Compound	Symmetry	Case	Theory	Remark	Result
Ag6MgF8	R-3	-	ML-HSE06 hybrid DFT	-	predicted VBM–CBM gap 2.3 eV
crystalline Ta3TiN4 on amorphous Al2O3 with 7 O/nm² between them	-	-	ML-r2SCAN meta-GGA	a learned potential made the glass	work per unit area to separate the interface without relaxation 3.9 J m⁻²
Sc6Ag5Sn	Cmmm	-	ML-r2SCAN meta-GGA	-	formation enthalpy -0.3 eV per atom
film of Ag₃Sn(001) (Pmmn) on Bi₂Ti₄O₁₁(100) (C2/c)	-	-	ML-r2SCAN+rVV10	this method failed a lab check	work of separation W_sep 0.5 J m⁻²
O5 Ti1 V2	No. 2	-	ML-r2SCAN+U	without LO-TO splitting	highest-frequency Γ mode without LO–TO splitting 741 1/cm
PrGdPtO2	P21	-	ML-HSE06 hybrid DFT	-	static k value 22
B1 Mo1 W2(011) surface	No. 63	-	ML-r2SCAN meta-GGA	-	DFT-r2SCAN H₂O adsorption energy -1.0 eV
Ba2 Nb1 Nd1 O6	No. 26	-	ML-r2SCANh	-	optical dielectric constant 4.2
Co16 Fe1 Mn4 Ti4 Zn7	No. 123	-	ML-r2SCAN meta-GGA	-	plasma frequency ω_p 2.6 eV
Ag1 Rh1 Y2	No. 113	-	ML-r2SCAN meta-GGA	-	G-modulus 26 GPa
amorphous Al55As45 oxynitride with 33% N	-	-	ML-r2SCAN meta-GGA	a learned potential made the glass	formation energy E_f -2.0 eV per atom
H5 Rb3 Zn1	No. 140	-	ML-r2SCAN meta-GGA	-	average electron effective mass 0.9 m₀
Cu2ZnSnSe4	I-42m	-	ML-r2SCAN meta-GGA	-	room-temperature resistivity 54 μΩ·cm
Cu1 Ge10 H10 I1 O2 P2	No. 5	-	ML-HSE06 hybrid DFT	-	optical dielectric constant 5.8
a-Ta₅Te₂₇Se₆₈	-	-	ML-r2SCAN with HSE06's shift	a learned potential made the glass; this method failed a lab check	predicted Tauc-plot optical bandgap 0.9 eV
Ba1 Cd1 S2	No. 115	T = 300 K	ML-r2SCAN+rVV10	-	isotopically pure κ_ph 2.3 W/m·K
amorphous 71Ta₂O₅·29La₂O₃	-	-	an ML model of a learned potential	-	volumetric mass density 6.1 g cm⁻³
Bi1 F5 Sr1	No. 19	-	ML-r2SCAN+U	-	predicted VBM–CBM gap 5.6 eV
a-Ge₃₉As₆Te₅₅	-	-	ML-r2SCAN+D3	a learned potential made the glass	predicted E_g (without band tails) 0.9 eV
As1 Rb2 S4 Si1	No. 31	neutral S vacancy defect (Vac_S), S-rich regime	ML-r2SCAN meta-GGA	-	energy of formation 1.5 eV
C1 F5 N1 O1 Se1	No. 62	-	ML-r2SCAN meta-GGA	-	high-frequency dielectric constant ε_∞ (r2SCAN) 2.2
B-type pentoxide-type Ta₂O₅(110) covered by Ni(111)	-	-	ML-r2SCAN+rVV10 with HSE06 band edges	-	n-type Schottky barrier height 1.9 eV
B1 FeO(100) surface	-	-	an ML model of the study of adsorption in HSE06+D4 (starting from r2SCAN+rVV10's structures)	-	HSE06+D4 adsorption energy of sulfur -0.2 eV
BaSnO₃/PbZrₓSn₁₋ₓO₃ (x = 0.75) interface, coherently strained to (001)-oriented SrTiO₃	-	-	an ML model of a dielectric-dependent hybrid+SOC	this method failed a lab check	valence band offset E_v(BaSnO₃) − E_v(PbZr₀.₇₅Sn₀.₂₅O₃) -1.4 eV